Crystal, Space group, Theory, Estimated band gap [eV]
Ni2 Pt3 Zn2, "Cmmm, orthorhombic", ML-HSE, 0.00